Rough figures, taken from calculations and perturbed at random.

Going by approximate PBE0, the association energy for Ca_Al^{-1} + S_N^{+1} ⇌ (Ca_Al-S_N)^{0} (positive if bound) for the S–Ca complex (S_N–Ca_Al) in wurtzite AlN (P6_3mc) should be about 0.41 eV.
The association energy for Sc_Hf^{-1} + H_i^{-1} ⇌ (Sc_Hf-H_i)^{-2} (positive if bound) that approximate HSE06 hybrid DFT assigns to the H–Sc complex (H_i–Sc_Hf) in ferroelectric orthorhombic HfO2 is -0.1 eV.
Entry for a vacancy of O next to a vacancy of O in MgO (Fm-3m): approximate HSE06 hybrid DFT association energy for Va_O^{+1} + Va_O^{+1} ⇌ (Va_O-Va_O)^{+2} (positive if bound) = -0.09 eV.
Next is the vacancy–C complex (Va_N–C_N) in h-BN (P6_3/mmc) (remark: C_N–v_N(0) has rearranged away from the named sites), where approximate HSE06 hybrid DFT puts the association energy for EF = Ev + Eg/2 (positive if bound) at about 2.16 eV.
